Approximate values: calculated results with some random noise added.

Evaluating the metastable (0/-) charge transition level below the CBM for the V_Ti defect in tetragonal SrTiO3 (remark: sensitive to the host's soft mode; the perfect host can distort, which the reference lacks; the host may rearrange around v_Ti(0); v_Ti can rearrange into a lower defect) with approximate DFT-HSE06 gives 2.10 eV.
Question: For orthorhombic Ru2Si(001)/orthorhombic tantalum(V) nitride (001) (remark: this method failed a lab check: a barrier's change between two metals on one substrate), what is the E_F − E_v at the interface in approximate r2SCAN+rVV10 with HSE06 band edges? Answer: about 1.7 eV.
Estimated E_m (3D, upper bound) for migration of the H interstitial in rutile TiO2 (P4_2/mnm, +1 charge state) (remark: The test that the top is a first-order saddle didn't settle) (approximate DFT-r2SCAN): about 1.0 eV.
Using approximate r2SCAN (Ansatz, unrelaxed), we find that the bulk-to-site segregation energy for Sb substituting for Si in atomic layer 2 (site 3, coordinated by 1 Ti, 2 Ge and 2 Si) in sample 2 of an amorphous Ti0.62(Si,Ge)0.38 contact on Si0.5Ge0.5 is about -0.94 eV.
For reference, the approximate r2SCAN+rVV10 with HSE06 band edges conduction band offset (SrCO3 relative to HfSe2) for Pnma SrCO3(100) on P-3m1 HfSe2(0001) is about 4.5 eV.
In this work, the E_bind for (Ge_Si-Ge_Si)× formed from Ge_Si× + Ge_Si× (positive means attraction) for the Ge_Si–Ge_Si pair in 4H-SiC at the approximate DFT-r2SCAN level is about -0.42 eV.
Result for vacancy-assisted diffusion of substitutional C on O sites in rutile TiO2 (P4_2/mnm, neutral) (remark: The test that the top is a first-order saddle didn't settle), approximate DFT-r2SCAN level, highest solute-jump saddle-point energy E_sp: about 1.56 eV.
The approximate HSE06 with spin–orbit coupling functional places the conduction band offset (In0.875Ga0.125As relative to InP) for the junction between indium phosphide and Ga0.125In0.875As on a (001) InAs0.1875P0.8125 substrate at -0.6 eV.
The approximate r2SCAN+rVV10 with HSE06 band edges data give the E_c − E_F at the interface for trigonal silicon ditelluride (0001)/cubic aluminum arsenide (110) (remark: this method failed a lab check: a barrier's change between two metals on one substrate) as 0.99 eV.
